* crystalline Ir3Ag on an Al2O3 substrate: ML-DFT-r2SCAN (remark: a learned potential made the glass) unrelaxed work of separation 1.16 J/m²
* Cd on a HfSiO4 substrate: ML-DFT-r2SCAN (remark: a learned potential made the glass) unrelaxed work of separation 0.28 J/m²
* crystalline W3HfN4 on an Al2O3 substrate, with 4.5 interfacial O atoms per nm²: ML-DFT-r2SCAN (remark: a learned potential made the glass) unrelaxed work of separation 3.80 J/m²
* largely disordered RuSc on an Al2O3 substrate: ML-DFT-r2SCAN (remark: a learned potential made the glass) unrelaxed work of separation 4.37 J/m²
* Ta3Cr on amorphous HfO2 with 4.5 O/nm² between them: ML-DFT-r2SCAN (remark: a learned potential made the glass) unrelaxed work of separation 3.26 J/m²
* PtY on an Al2O3 substrate, with 2 interfacial O atoms per nm²: ML-DFT-r2SCAN (remark: a learned potential made the glass) unrelaxed work of separation 2.90 J/m²
* Be3Sc on amorphous ZrO2: ML-DFT-r2SCAN (remark: a learned potential made the glass) unrelaxed work of separation 3.89 J/m²
* crystalline WZrN2 on an Al2O3 substrate, with 4.5 interfacial O atoms per nm²: ML-DFT-r2SCAN (remark: a learned potential made the glass) unrelaxed work of separation 4.06 J/m²
* Ti3Pt on amorphous ZrO2 with 7 O/nm² between them: ML-DFT-r2SCAN (remark: a learned potential made the glass) unrelaxed work of separation 3.87 J/m²
* HfNi on amorphous ZrO2 with 2 O/nm² between them: ML-DFT-r2SCAN (remark: a learned potential made the glass) unrelaxed work of separation 4.20 J/m²
* largely disordered FeSr on a ZrO2 substrate: ML-DFT-r2SCAN (remark: a learned potential made the glass) unrelaxed work of separation 3.38 J/m²
* Mg3Ca on a HfSiO4 substrate, with 4.5 interfacial O atoms per nm²: ML-DFT-r2SCAN (remark: a learned potential made the glass) unrelaxed work of separation 2.21 J/m²
* largely disordered RuSr on amorphous ZrO2 with 7 O/nm² between them: ML-DFT-r2SCAN (remark: a learned potential made the glass) unrelaxed work of separation 3.25 J/m²
* Ta on amorphous HfSiO4 with 7 O/nm² between them: ML-DFT-r2SCAN (remark: a learned potential made the glass) unrelaxed work of separation 1.44 J/m²
* La3Pt on amorphous HfO2 with 2 O/nm² between them: ML-DFT-r2SCAN (remark: a learned potential made the glass) unrelaxed work of separation 3.50 J/m²
* crystalline Zr3FeN4 on a ZrO2 substrate, with 7 interfacial O atoms per nm²: ML-DFT-r2SCAN (remark: a learned potential made the glass) unrelaxed work of separation 4.65 J/m²